# A fitted model's guesses for materials that may not exist (not first-principles results)

ML-r²SCAN run on Al12Zn3Cu2NiPd6 in #8 finished: estimated band gap = 0.00 eV
ML-r2SCAN+rVV10 run on ordered Y2Se0.25Te0.75 in #166 finished: intraband plasma frequency = 2.03 eV
ML-r2SCAN+rVV10 run on NaLi2YP2 in #164 (remark: without LO-TO splitting) finished: highest optical phonon frequency at Γ = 422 cm⁻¹
ML-r²SCAN run on MgY deposited on InGaP2 (001) finished: γ_int = -2.17 J m-2
ML-r²SCAN run on Mg2TiLi5B2 in #127, (111)-oriented surface finished: electron work function = 3.02 eV
an ML model of a dielectric-dependent hybrid with spin–orbit coupling run on β-Al0.25In0.25Ga1.5O3–β-(AlxIn1−x)2O3 (x = 0.75) heterointerface, pseudomorphic on β-Al0.25Ga1.75O3(010) (remark: this method failed a lab check) finished: barrier height for holes going from β-Al0.25In0.25Ga1.5O3 to β-Al1.5In0.5O3 = 0.25 eV
ML-r²SCAN run on CoRu2HfSi2 in #31 finished: formation energy from the elements = -0.74 eV atom⁻¹
ML-r²SCAN run on AlRh on amorphous ZrO2 (remark: a learned potential made the glass; this method failed a lab check) finished: WF_eff = 4.07 eV